Machine-learning estimates, not calculations

compound & functional & remark & work of separation (WoS) [J m⁻²] \\
\hline
hexagonal Zr$_3$Al$_3$C$_5$(0001) on cubic LaTe(100) & surrogate r2SCAN+rVV10 & - & 1.55 \\
Pm-3m VIr3(100) on Fm-3m ZrB12(111) & surrogate r2SCAN+rVV10 & - & 6.22 \\
orthorhombic Ti$_6$Ge$_5$(110) on B2 YAg(110) & surrogate r2SCAN+rVV10 & - & 2.54 \\
tetragonal Zr$_3$Te(110) on tetragonal V$_3$B$_2$(201) & surrogate r2SCAN+rVV10 & - & 4.36 \\
trigonal TiSe$_2$(0001) on rhombohedral SmSI(0001) & surrogate r2SCAN+rVV10 & this method failed a lab check: work of separation & 0.16 \\
cubic SrTiO$_3$(100) on antifluorite Li$_2$O(111) & surrogate r2SCAN+rVV10 & - & 1.7 \\
cubic CoSi$_2$(110) on body-centered tetragonal In(001) & surrogate r2SCAN+rVV10 & - & 1.8 \\
hexagonal Ta$_5$N$_6$(0001) on rock-salt InTe(111) & surrogate r2SCAN+rVV10 & - & 2.17 \\